According to ML-r2SCAN+rVV10 with HSE06 band edges, YNiSb(110)/OsAs2(101) has a band offset VBM(film) − VBM(substrate) of 0.23 eV.